Q: What does ML-r2SCAN+rVV10 give for non-crystalline Si₆₈H₃₂ (2.096 g/cc) (remark: a learned potential made the glass)?
A: The Young's modulus is 79 GPa.

Q: What does ML-r2SCAN+rVV10 give for non-crystalline 77Y₂O₃-23Ta₂O₅ (mol%) (remark: a learned potential made the glass)?
A: The Young's modulus is 113 GPa.